Estimated by a model fitted to DFT

| crystal | method | remark | result |
|---|---|---|---|
| Pm-3n V3Si(111) deposited on P6/mmm BaAg5(0001) | ML-r²SCAN+rVV10 | - | work of separation per unit area 2.6 J/m2 |
| Be(0001) on BeAl2O4(100) (olivine structure) | ML-r²SCAN+rVV10 | this method failed a lab check: a work of adhesion's change between two substrates | interface separation energy 1.76 J/m2 |